Estimated by a model fitted to DFT

According to estimated HSE06, P on Si's site next to interstitial Cr in diamond cubic Si (Fd-3m) has a pair binding energy for neutral defects (positive = bound) of 0.16 eV.
According to ML-HSE06, interstitial C next to interstitial Fe in monoclinic HfO2 (P21/c) has a pair binding energy for C<sub>i</sub><sup>-</sup> + Fe<sub>i</sub><sup>0</sup> → (C<sub>i</sub>–Fe<sub>i</sub>)<sup>-</sup> (positive = bound) of 1.29 eV.
According to surrogate HSE06, an iron–lanthanum defect pair (Fe<sub>i</sub>–La<sub>Al</sub>) in α-Al<sub>2</sub>O<sub>3</sub> (R-3c, rhombohedral) has a pair binding energy for La<sub>Al</sub><sup>0</sup> + Fe<sub>i</sub><sup>0</sup> + 2 e⁻ → (La<sub>Al</sub>–Fe<sub>i</sub>)<sup>2-</sup> (positive = bound) of 0.51 eV.
According to ML-HSE06, O on Zr's site next to Re on Zr's site in monoclinic ZrO2 (P21/c) has a pair binding energy for n-type limit, E<sub>F</sub> = E<sub>c</sub> (positive = bound) of 0.28 eV.
According to estimated HSE06, Pt on Si's site next to Si on C's site in 4H-SiC (P63mc) has a pair binding energy for Pt<sub>Si</sub><sup>2-</sup> + Si<sub>C</sub><sup>0</sup> → (Pt<sub>Si</sub>–Si<sub>C</sub>)<sup>2-</sup> (positive = bound) of 0.76 eV.
At the ML-predicted HSE06 level, Si on Ga's site next to interstitial Be in wurtzite GaN (P63mc) shows a pair binding energy for Si<sub>Ga</sub><sup>+</sup> + Be<sub>i</sub><sup>2+</sup> + 2 e⁻ → (Si<sub>Ga</sub>–Be<sub>i</sub>)<sup>+</sup> (positive = bound) of -0.2 eV.
At the ML-HSE06 level, a niobium–nitrogen defect pair (NbSi–NO) in α-quartz SiO<sub>2</sub> shows a pair binding energy for N<sub>O</sub><sup>-</sup> + Nb<sub>Si</sub><sup>+</sup> → (N<sub>O</sub>–Nb<sub>Si</sub>)<sup>0</sup> (positive = bound) of 2.29 eV.
According to ML-estimated HSE06, a tin–oxygen defect pair (SnAl–ON) in wurtzite AlN (P6<sub>3</sub>mc, hexagonal) has a pair binding energy for n-type limit, E<sub>F</sub> = E<sub>c</sub> (positive = bound) of 1.76 eV.
According to ML-estimated HSE06, Ni on W's site next to interstitial K in 2H-WS2 (P63/mmc) has a pair binding energy for Ni<sub>W</sub><sup>2-</sup> + K<sub>i</sub><sup>+</sup> → (Ni<sub>W</sub>–K<sub>i</sub>)<sup>-</sup> (positive = bound) of 1.12 eV.
According to estimated HSE06, a lithium–vacancy defect pair (Li<sub>i</sub>–V<sub>In</sub>) in CuAu-type In<sub>0.5</sub>Ga<sub>0.5</sub>As (an ordered alloy) has a pair binding energy for V<sub>In</sub><sup>-</sup> + Li<sub>i</sub><sup>+</sup> → (V<sub>In</sub>–Li<sub>i</sub>)<sup>0</sup> (positive = bound) of 0.61 eV.